These calculated values have been blurred a little, so none is exact.

Property: conduction band step from HfO2 to MgGeP2; system: P4_2/nmc HfO2(001) with an I-42d MgGeP2(001) overlayer; approximate r2SCAN+rVV10 with HSE06 band edges value: -0.87 eV.
[approximate hybrid DFT (HSE06)] The interface segregation energy with respect to a bulk-like site in GaAs for Be in place of Al or Ga at the interface of Al0.25Ga0.75As on GaAs(001) (1.56×10¹⁴ per cm²) is about 0.05 eV.
Approximate r2SCAN+rVV10 puts the unrelaxed work of adhesion for the Al(100)/monolayer PtSe2 junction at 1.2 J/m².
The short answer is that the approximate DFT (r2SCAN) E_bind of the vacancy-impurity complex (attractive if > 0) for the molybdenum–vacancy pair moving on the gold sublattice in fcc Au is 0.01 eV.
We report the approximate DFT (r2SCAN) minimum energy found with respect to the nearest pair for charge 0 and defect–defect distance 5.68 Å for a substitutional indium dopant adjacent to a substitutional nitrogen dopant in diamond-cubic Ge as 1.0 eV.
In this work, the valence band step from ZrNBr to HfS3 for the 2D heterostructure ZrNBr/HfS3 (remark: this method failed a lab check: barrier for holes) at the approximate r2SCAN+rVV10 with HSE06 band edges level is about 0.92 eV.
Modelling a-Ni0.50Si0.50/Si interface model 4 with In_Si in plane 3 (site 3, 4 Si in the first shell) with approximate r2SCAN (VASP, relaxed, spin orbit: False), one finds that the segregation energy E_seg from the bulk is -0.41 eV.
For magnesium replacing silicon adjacent to a silicon-on-nitrogen antisite in β-Si3N4 (P6_3/m, hexagonal), approximate DFT (r2SCAN) gives the (3+/+) level relative to the valence band maximum as 1.4 eV.
